Predictions of a model fitted to DFT

Q: What does ML-r2SCAN give for RbC2 (#139)?
A: The hole mass (in the ab plane) is 3.4 m_e.

Q: What does ML-r2SCAN give for KMgLaH6 (P-6)?
A: The electron mass (along c) is 0.94 m_e.

Q: What does ML-r2SCAN give for Mg2Al2O5 (#46)?
A: The largest shear d is 6.1 pC/N.

Q: What does ML-r2SCAN+rVV10 give for MnH28C31N10O7 (#2)?
A: The predicted least direct gap with spin-orbit coupling is 1.70 eV.